Machine-learning estimates, not calculations

zinc-blende GaAs (space group F-43m), 1NN complex of Al substituting for Ga with substitutional F on the As site by ML-HSE06 => binding energy (positive if they attract) (Al_Ga(0) + F_As(0) → Al_Ga–F_As(0)) 0.57 eV
SiC (space group P63mc), mobile interstitial Zr with charge +2, 4H by ML-predicted r2SCAN => activation energy for migration 2.33 eV
β-Si3N4, Ta at a site normally held by Si paired with Ge at a site normally held by Si at nearest-neighbour distance by ML-HSE06 => binding energy (positive if they attract) (Ge_Si(-2) + Ta_Si(0) → Ge_Si–Ta_Si(-2)) 1.02 eV
beta-Ga2O3 (space group C2/m), Al_Ga-P_O complex by ML-estimated HSE06 => binding energy for all-neutral constituents -0.23 eV
CaF2 (space group Fm-3m), S on the F site beside Br replacing a F atom by ML-estimated HSE06 (remark: shallow levels aren't counted) => +3/+1 level, VBM-referenced 2.63 eV
monoclinic HfO2 (space group P21/c), copper atom at an interstitial site beside a molybdenum atom occupying a hafnium site by surrogate HSE06 => complex binding energy, Mo_Hf(-1) + Cu_i(-1) → Mo_Hf–Cu_i(-2) 0.53 eV
rutile GeO2, Ga on O's site next to interstitial Cl by estimated HSE06 (remark: shallow levels aren't counted) => thermodynamic charge transition level (+6/+4) from the valence band 0.63 eV
wurtzite GaN, Sc on Ga's site next to interstitial N by ML-predicted HSE06 => binding energy of the neutral pair 0.52 eV
zincite (ZnO), nearest-neighbour pair of interstitial Co and a single Hf atom replacing Zn by ML-HSE06 (remark: shallow levels aren't counted) => transition level above valence band (+3/+1) 2.32 eV
zinc-blende CdTe, As atom occupying a Cd site paired with Hf on the Cd site by ML-estimated HSE06 => pair binding energy at total charge +1 0.8 eV
anatase TiO2, Al_Ti-Si_Ti complex by ML-HSE06 => association energy for Al_Ti(-1) + Si_Ti(0) → Al_Ti–Si_Ti(-1) 0.19 eV
HfSiO4 (space group I41/amd), interstitially diffusing N [-1], zircon-type by ML-predicted r2SCAN => hopping barrier for long-range diffusion 1.22 eV
fluorite CeO2, substitutional Na on the Ce site in the first coordination shell of the Co_i defect by estimated HSE06 => fixed-charge binding energy for Na_Ce(0) + Co_i(+3) → Na_Ce–Co_i(+3) 1.42 eV
zinc-blende SiGe (space group F-43m), first-neighbour pair formed by the Mg_Si substitutional defect and one O atom in an interstitial position, an ordered alloy by surrogate HSE06 => equilibrium binding energy at the valence band's top 0.71 eV
monoclinic ZrO2, Nb on Zr's site next to interstitial N by ML-estimated HSE06 => energy lowering upon pairing, Nb_Zr(+1) + N_i(+3) → Nb_Zr–N_i(+4) 0.03 eV
bixbyite Y2O3, Nb on Y's site next to a vacancy of Y by estimated HSE06 (remark: shallow levels aren't counted) => ε(-2/-3) referenced to the valence band edge 5.05 eV
2H-MoS2, Al on Mo's site next to Ti on Mo's site by ML-HSE06 => binding energy (positive if they attract) (between neutral defects) 0.2 eV
rutile SnO2 (space group P42/mnm), Al on Sn's site next to Ti on Sn's site by surrogate HSE06 => binding energy (positive if they attract) (between neutral defects) 0.26 eV
Al2O3 (space group R-3c), Re on interstitial sites in the 0 charge state, corundum by estimated HSE06 => migration barrier 2.21 eV
Si (space group Fd-3m), interstitially diffusing Ta in charge state -1, diamond-cubic by surrogate r2SCAN => hopping barrier for long-range diffusion 2.22 eV
wurtzite BeO (space group P63mc), Te_O substitution beside Li on the Be site by ML-estimated HSE06 (remark: shallow levels aren't counted) => -1/-3 charge-state transition energy above the VBM 9.33 eV
Hf0.5Zr0.5O2 in hafnia's polar orthorhombic form, with Hf and Zr in alternate (001) planes, Hf vacancy paired with a V_Zr vacancy by surrogate HSE06 (remark: shallow levels aren't counted) => distance of the 0/-1 level below the conduction band 4.12 eV
In2O3 (space group Ia-3), interstitial Ge atom [+2], bixbyite by estimated r2SCAN => migration energy 1.18 eV
InP (indium phosphide), P-site S paired with a vanadium interstitial defect by surrogate HSE06 => E_bind (positive = bound) for (S_P-vanadium_i)^{0} formed from S_P^{+1} + vanadium_i^{0} + e⁻ 0.29 eV
MgO (space group Fm-3m), first-neighbour pair formed by Cl at a site normally held by O and substitutional Y on the Mg site by ML-estimated HSE06 => binding energy (positive if they attract) (Cl_O(+1) + Y_Mg(0) → Cl_O–Y_Mg(+1)) 0.11 eV
c-BAs, substitutional Sn on the B site with K at an interstitial site as its nearest neighbour by estimated HSE06 (remark: shallow levels aren't counted) => (+2/0) level measured from the valence band maximum 1.69 eV
alpha-quartz SiO2, complex of a niobium atom occupying a silicon site and interstitial hydrogen by ML-HSE06 (remark: shallow levels aren't counted) => position of the +2/+1 level above the VBM 3.28 eV
diamond (C), V_C defect next to substitutional Ga on the C site by surrogate HSE06 (remark: shallow levels aren't counted) => charge transition level (-1/-2) below the conduction band minimum 1.96 eV
bulk hexagonal BN, complex of Re at a B site and Sb on the B site by ML-estimated HSE06 => neutral complex dissociation energy 1.09 eV
Cu2O, mobile interstitial Re with charge 0, cuprite by estimated r2SCAN => rate-limiting migration barrier 1.21 eV
C-type Sc2O3, Be_Sc-Mn_i pair by ML-predicted HSE06 (remark: shallow levels aren't counted) => +3/+2 charge-state transition energy above the VBM 1.11 eV
diamond-cubic Ge (space group Fd-3m), N_i interstitial next to interstitial Na by ML-predicted HSE06 => binding energy for all-neutral constituents 1.15 eV